Machine-learning estimates, not calculations

Within ML-r2SCAN+rVV10, the SnO2 (110)/SbI3 (10-11) interface is found to have an ideal work of separation of 0.61 J/m^2.